* Hg₃SeS₂ (Cc), interstitial hydrogen atom: an ML model of the study of a defect (r2SCAN+rVV10, against HSE06's band edges) (remark: further charges may be stable) defect formation energy E_f (EF at midgap, most favorable chemical potentials) 0.4 eV
* ZnNa₂GeSe₄ (I4̄2m), missing selenium atom, Δμ at the growth limit of lowest defect ΔHf: ML-r2SCAN with HSE06 band edges (remark: further charges may be stable) formation energy with the Fermi level at midgap 1.3 eV
* PdBiAgS₃ (P2₁2₁2₁), palladium interstitial, Δμ at the growth limit of lowest defect ΔHf: ML-r2SCAN with HSE06 band edges (remark: further charges may be stable) formation energy with the Fermi level at midgap 1.0 eV
* CaZrO3 (C2/c), interstitial Na: an ML model of the study of a defect (r2SCAN, against HSE06's band edges, with one trapped carrier's self-interaction removed) (remark: further charges may be stable) defect formation energy E_f (EF at midgap, most favorable chemical potentials) -0.4 eV
* TiSe₂O₆ (P2₁/c), chlorine on the oxygen site, Δμ at the growth limit of lowest defect ΔHf: ML-r2SCAN with HSE06 band edges (remark: further charges may be stable) formation energy with the Fermi level at midgap 1.1 eV
* AgNd₅Se₈ (I4̄), nitrogen on the selenium site: an ML model of the study of a defect (r2SCAN+rVV10, against HSE06's band edges) (remark: further charges may be stable) defect formation energy E_f (EF at midgap, most favorable chemical potentials) 2.8 eV
* TiCaO₃ (Pnma), interstitial chlorine atom: an ML model of the study of a defect (r2SCAN, against HSE06's band edges) (remark: further charges may be stable) defect formation energy E_f (EF at midgap, most favorable chemical potentials) 5.7 eV
* HfO2 (Pnma), N on O's site, in the growth that favours it most: ML-r2SCAN with HSE06 band edges (remark: further charges may be stable) formation energy with the Fermi level at midgap 1.6 eV
* ordered Hg₀.₅Mg₀.₅Se (P3m1), selenium interstitial, Δμ at the growth limit of lowest defect ΔHf: ML-r2SCAN+rVV10 with HSE06 band edges (remark: further charges may be stable) formation energy with the Fermi level at midgap 1.3 eV
* ScAgBaSe₃ (P2₁/m), strontium on the silver site, Δμ at the growth limit of lowest defect ΔHf: ML-r2SCAN+rVV10 with HSE06 band edges (remark: further charges may be stable) formation energy with the Fermi level at midgap 2.9 eV
* SnLu₂O₄ (Immm), sodium on the tin site, Δμ at the growth limit of lowest defect ΔHf: ML-r2SCAN with HSE06 band edges (remark: further charges may be stable) formation energy with the Fermi level at midgap -0.4 eV
* h-InYO₃, sulfur on the oxygen site, Δμ at the growth limit of lowest defect ΔHf: ML-r2SCAN with HSE06 band edges (remark: further charges may be stable) formation energy with the Fermi level at midgap 2.0 eV
* SnHgCu₂S₄ (I4̄2m), interstitial hydrogen atom: an ML model of the study of a defect (r2SCAN, against HSE06's band edges) (remark: further charges may be stable) defect formation energy E_f (EF at midgap, most favorable chemical potentials) 1.1 eV
* Ho₃LiGe₂O₈F₂ (C2/c), silicon on the germanium site, Δμ at the growth limit of lowest defect ΔHf: ML-r2SCAN with HSE06 band edges (remark: further charges may be stable) formation energy with the Fermi level at midgap -0.1 eV
* Sr₅P₈ (C2/m), missing strontium atom, Δμ at the growth limit of lowest defect ΔHf: ML-r2SCAN with HSE06 band edges (remark: further charges may be stable) formation energy with the Fermi level at midgap 2.1 eV
* skutterudite IrAs₃, germanium on the arsenic site, Δμ at the growth limit of lowest defect ΔHf: ML-r2SCAN with HSE06 band edges (remark: further charges may be stable) formation energy with the Fermi level at midgap -0.5 eV
* Cd₉Mg₆Si₆As₈Se₁₈ (P3m1), missing cadmium atom, Δμ at the growth limit of lowest defect ΔHf: ML-r2SCAN with HSE06 band edges (remark: further charges may be stable) formation energy with the Fermi level at midgap 0.8 eV
* BiVO4 (I41/amd), Cl on O's site, in the growth that favours it most: ML-r2SCAN with HSE06 band edges (remark: further charges may be stable) formation energy with the Fermi level at midgap 1.3 eV
* BaAcBeZnAs3 (P1), Zn vacancy, in the growth that favours it most: ML-r2SCAN with HSE06 band edges (remark: further charges may be stable) formation energy with the Fermi level at midgap 0.8 eV
* Sb₃AsTe₆ (P2₁/m), interstitial hydrogen atom, Δμ at the growth limit of lowest defect ΔHf: ML-r2SCAN+rVV10 with HSE06 band edges (remark: further charges may be stable) formation energy with the Fermi level at midgap 1.3 eV
* VMnO₄ (P1̄), missing oxygen atom, Δμ at the growth limit of lowest defect ΔHf: ML-r2SCAN with HSE06 band edges (remark: further charges may be stable) formation energy with the Fermi level at midgap 0.8 eV
* PbTl₂O₂ (R3̄m), zinc on the lead site: an ML model of the study of a defect (r2SCAN, against HSE06's band edges) (remark: further charges may be stable) defect formation energy E_f (EF at midgap, most favorable chemical potentials) 1.0 eV
* K8Co3O8 (C2/m), Co vacancy, in the growth that favours it most: ML-r2SCAN with HSE06 band edges (remark: further charges may be stable) formation energy with the Fermi level at midgap 1.6 eV
* GaCdSbSe (R3m), interstitial hydrogen atom, Δμ at the growth limit of lowest defect ΔHf: ML-r2SCAN+rVV10 with HSE06 band edges (remark: further charges may be stable) formation energy with the Fermi level at midgap 1.7 eV